At the ML-r²SCANh level, Sn3Se [Cmcm] shows a magnetic moment of 0.000 μB per atom.